Machine-learning estimates for materials that may not exist (not simulated directly)

Task: estimate the ML-r2SCAN+rVV10 result for bilayer HgAs2 (remark: this method failed a lab check).
Answer: work of separation W$_{sep}$ 0.344 J m⁻²

Q: What does ML-r2SCAN+rVV10 give for a two-layer Sb$_2$S$_3$ slab (remark: this method failed a lab check)?
A: The work of separation W$_{sep}$ is 0.291 J m⁻².

Q: What does ML-r2SCAN+rVV10 give for bilayer Sb2TeSe2 (remark: this method failed a lab check)?
A: The work of separation W$_{sep}$ is 0.311 J m⁻².

Task: estimate the ML-r2SCAN+rVV10 result for a two-layer Mn$_3$Se$_4$ slab (remark: this method failed a lab check).
Answer: work of separation W$_{sep}$ 0.458 J m⁻²

Q: What does ML-r2SCAN+rVV10 give for bilayer PtS (remark: this method failed a lab check)?
A: The work of separation W$_{sep}$ is 0.544 J m⁻².

Q: What does ML-r2SCAN+rVV10 give for a two-layer SrAsS$_3$F slab (remark: this method failed a lab check)?
A: The work of separation W$_{sep}$ is 0.279 J m⁻².

Q: What does ML-r2SCAN+rVV10 give for a two-layer ZrCl$_2$ slab (remark: this method failed a lab check)?
A: The work of separation W$_{sep}$ is 0.251 J m⁻².

Q: What does ML-r2SCAN+rVV10 give for bilayer FeC2N2S2 (remark: this method failed a lab check)?
A: The work of separation W$_{sep}$ is 0.217 J m⁻².

Task: estimate the ML-r2SCAN+rVV10 result for a two-layer Li$_2$WSe$_4$ slab (remark: this method failed a lab check).
Answer: work of separation W$_{sep}$ 0.205 J m⁻²

Task: estimate the ML-r2SCAN+rVV10 result for a two-layer AlS slab (remark: this method failed a lab check).
Answer: work of separation W$_{sep}$ 0.225 J m⁻²

Q: What does ML-r2SCAN+rVV10 give for a two-layer NaInI$_4$O$_{12}$ slab (remark: this method failed a lab check)?
A: The work of separation W$_{sep}$ is 0.756 J m⁻².

Task: estimate the ML-r2SCAN+rVV10 result for bilayer ZrSeS (remark: this method failed a lab check).
Answer: work of separation W$_{sep}$ 0.278 J m⁻²

Task: estimate the ML-r2SCAN+rVV10 result for a two-layer PdBr$_2$ slab (remark: this method failed a lab check).
Answer: work of separation W$_{sep}$ 0.262 J m⁻²

Task: estimate the ML-r2SCAN+rVV10 result for a two-layer SnTe$_2$ slab (remark: this method failed a lab check).
Answer: work of separation W$_{sep}$ 0.323 J m⁻²

Task: estimate the ML-r2SCAN+rVV10 result for bilayer RhSe (remark: this method failed a lab check).
Answer: work of separation W$_{sep}$ 0.541 J m⁻²

Task: estimate the ML-r2SCAN+rVV10 result for bilayer GaCdSe (remark: this method failed a lab check).
Answer: work of separation W$_{sep}$ 0.304 J m⁻²